Within an ML model of a dielectric-dependent hybrid+SOC, the Sr₀.₅Pb₀.₅SnO₃–Ba₀.₅Ca₀.₅SnO₃ heterointerface on a (001) LaYO₃ substrate (remark: this method failed a lab check) is found to have a conduction band lineup (Ba₀.₅Ca₀.₅SnO₃ measured from Sr₀.₅Pb₀.₅SnO₃) of -0.44 eV.
A dilute Sb solute in Ga [Fm-3m] was studied in ML-r2SCAN, where its solution enthalpy referenced to the pure solute element equals 0.86 eV.
Within ML-r2SCAN, NaTaNb2N4 [Pmma] is found to have a bulk modulus K of 257 GPa.
Within ML-r2SCAN, a (301)-oriented Y₈S surface [I4/mmm] is found to have a work function Φ of 3.28 eV.
A neutral S vacancy in Chevrel-phase Mo₃S₄ (μ_S at the S-rich limit) was studied in ML-r2SCAN, where its energy of formation equals 2.85 eV.
a (-112)-oriented Sr₃LaZnO₉ surface [P1] was studied in ML-r²SCAN+U+rVV10, where its surface energy per unit area equals 0.79 J/m².
Within ML-G0W0 with spin-orbit coupling, Sn₂GeS [P-3m1] is found to have an estimated bandgap of 0.41 eV.
Within ML-r2SCAN, SrZnGe₂ [P-62m] is found to have an unscreened plasma frequency of 3.68 eV.
Within ML-HSE06+SOC, GaAs/Hg0.5Zn0.5S on InP(110) (remark: this method failed a lab check) is found to have a valence band lineup (GaAs measured from Hg₀.₅Zn₀.₅S) of 0.94 eV.
InAs0.5P0.5/InAs0.375P0.625 on InP(001) was studied in ML-HSE06+SOC (remark: this method failed a lab check), where its valence band lineup (InAs₀.₅P₀.₅ measured from InAs₀.₃₇₅P₀.₆₂₅) equals 0.07 eV.
tetragonal WSi₂(001) on top of α-CaF₂(110) was studied in ML-r²SCAN+rVV10 with HSE06 band edges (remark: this method failed a lab check), where its n-type Schottky barrier equals 3.13 eV.
Within ML-DD-RSH-CAM, In on Sn's site in ZrSnS3 [Pnma] (remark: further charges may be stable) is found to have a (+1/0) level relative to the valence band maximum of 0.70 eV.